## GaAs0.0625Sb0.9375/GaAs0.375Sb0.625 heterostructure, (001) orientation, at the in-plane lattice constant of GaSb
ML-HSE06 + SOC results
remark: this method failed a lab check
barrier height for electrons going from the first layer to the second layer: -0.28 eV

## InP/AlAs0.3125Sb0.6875 heterostructure, (001) orientation, at the in-plane lattice constant of InP
ML-HSE06 + SOC results
remark: this method failed a lab check
barrier height for electrons going from the first layer to the second layer: 0.61 eV

## Al0.875Ga0.125As/In0.3125Al0.6875As heterostructure, (001) orientation, at the in-plane lattice constant of ZnTe
ML-HSE06 + SOC results
remark: this method failed a lab check
barrier height for electrons going from the first layer to the second layer: 0.09 eV

## InP0.125Sb0.875/Hg0.5Zn0.25Cd0.25S0.1875Se0.8125 heterostructure, (110) orientation, at the in-plane lattice constant of Al0.25Ga0.75Sb
ML-HSE06 + SOC results
remark: this method failed a lab check
barrier height for electrons going from the first layer to the second layer: -0.83 eV

## AlSb/In0.8125Ga0.1875As heterostructure, (001) orientation, at the in-plane lattice constant of AlP0.3125Sb0.6875
ML-HSE06 + SOC results
remark: this method failed a lab check
barrier height for electrons going from the first layer to the second layer: -1.11 eV

## Zn0.625Mg0.375S0.6875Te0.3125/Zn0.5Cd0.5S on InP(110)
ML-HSE06 + SOC results
remark: this method failed a lab check
barrier height for electrons going from the first layer to the second layer: -0.53 eV

## Si0.96875Sn0.03125/Si0.8125Ge0.1875 heterostructure, (001) orientation, at the in-plane lattice constant of Si0.75Ge0.25
ML-HSE06 + SOC results
remark: this method failed a lab check
barrier height for electrons going from the first layer to the second layer: 0.09 eV

## Al0.1875Ga0.8125As0.625P0.375/In0.625Ga0.375As0.5P0.5 on In0.0625Al0.9375P(001)
ML-HSE06 + SOC results
remark: this method failed a lab check
barrier height for electrons going from the first layer to the second layer: -0.46 eV

## In0.0625Al0.5625Ga0.375N/In0.0625Al0.8125Ga0.125N on AlN(0001)
ML-HSE06 + SOC results
remark: this method failed a lab check
barrier height for electrons going from the first layer to the second layer: 0.35 eV

## GaAs0.5P0.5/Ge0.96875Sn0.03125 heterostructure, (001) orientation, at the in-plane lattice constant of InP
ML-HSE06 + SOC results
remark: this method failed a lab check
barrier height for electrons going from the first layer to the second layer: -0.35 eV

## In0.1875Ga0.8125N/In0.5625Ga0.4375N on GaN(0001)
ML-HSE06 + SOC results
remark: this method failed a lab check
barrier height for electrons going from the first layer to the second layer: -0.60 eV

## Si0.59375Ge0.40625/Si0.5625Ge0.4375 heterostructure, (110) orientation, at the in-plane lattice constant of Ge
ML-HSE06 + SOC results
remark: this method failed a lab check
barrier height for electrons going from the first layer to the second layer: 0.02 eV

## In0.125Al0.6875Ga0.1875N/Al0.0625Ga0.9375N heterostructure, (10−10) orientation, at the in-plane lattice constant of GaN
ML-HSE06 + SOC results
remark: this method failed a lab check
barrier height for electrons going from the first layer to the second layer: -0.26 eV

## Si0.59375Ge0.40625/Ge heterostructure, (001) orientation, at the in-plane lattice constant of Si0.25Ge0.75
ML-HSE06 + SOC results
remark: this method failed a lab check
barrier height for electrons going from the first layer to the second layer: 0.39 eV

## AlAs0.625Sb0.375/ZnSe0.75Te0.25 heterostructure, (001) orientation, at the in-plane lattice constant of In0.8125Al0.1875As
ML-HSE06 + SOC results
remark: this method failed a lab check
barrier height for electrons going from the first layer to the second layer: -0.29 eV

## GaSb/In0.8125Al0.1875As heterostructure, (110) orientation, at the in-plane lattice constant of GaSb
ML-HSE06 + SOC results
remark: this method failed a lab check
barrier height for electrons going from the first layer to the second layer: -0.78 eV